These calculated values have been blurred a little, so none is exact.

For a substitutional Si impurity at the In site paired with a missing P atom in cubic indium monophosphide (F-43m), we find the approximate DFT-HSE06 binding energy Eb (isolated defects minus complex) for neutral pair from neutral constituents to be about 0.6 eV.
For Si-site Al at the junction of amorphous Ti0.50Si0.50 with Si (wide sample no. 9, plane 1, site no. 5, local environment: 2 Ti, 3 Si), we find the approximate HSE06 with spin–orbit coupling ΔE_seg (bulk reference) to be -1.7 eV.
We consider C in place of As at the interface of Al0.5Ga0.5As on GaAs(001) (1.56×10¹⁴ per cm²), for which the approximate DFT-r2SCAN energy to transfer the dopant from the GaAs interior to the interface is -0.2 eV.
For migration of the N interstitial in hexagonal titanium (Ti) (P63/mmc, hcp), the three-dimensional migration energy at the approximate DFT-r2SCAN level of theory is 2.42 eV.
Within approximate DFT-HSE06, the site energy when replacing germanium in the second atomic layer of Si0.75Ge0.25, with the main interface site taken as zero for a substitutional Sb impurity (Ge or Si site) at the Si0.75Ge0.25-on-Si(001) interface (1.69×10¹⁴ per cm²) (remark: the alloy is an ordered stand-in) comes to 0.00 eV.
For the CBM of Mo0.75W0.25Te2 relative to MoS2 of a Mo0.75W0.25Te2/MoS2 heterobilayer, approximate r²SCAN+rVV10 with HSE06 band edges yields 0.79 eV.
If approximate HSE06 with spin–orbit coupling is used for the Ga-doped a-Ni0.50Si0.50/Si contact (sample 4, dopant on Si site 3 in plane 2, with 4 Si neighbors), the resulting change in electron Schottky barrier height is 0.17 eV.
Entry for a substitutional S impurity at the N site paired with a missing N atom in wurtzite gallium mononitride (P63mc): approximate DFT-HSE06 binding energy Eb (isolated defects minus complex) for neutral pair from neutral constituents = about 1.6 eV.
Note that the approximate DFT-HSE06 metastable E_CBM - E(3−/2−) for F on O's site next to a vacancy of Hf in HfSiO4 (I41/amd) is 5.6 eV.
Approximate DFT-HSE06 | O in an interfacial interstitial site of the Si0.5Ge0.5/Si(110) heterostructure (1.19×10¹⁴ per cm²) (remark: the alloy is an ordered stand-in) | energy to transfer the dopant from the Si0.5Ge0.5 interior to the interface | -0.01 eV
